Estimates, from a fitted model

ML-estimated band gap [eV]:
Mn2EuB2ClO8 = 1.97
V2Bi4S11 (P-1) = 0.81
Zn3Co2O6 = 2.01
Pb4S13As6 = 1.96
La3AgGeS7 = 2.61
Al0.85Ga0.15Sb = 1.50
Re2SrK8O12 = 2.71
CrBi(PSe3)2 = 0.82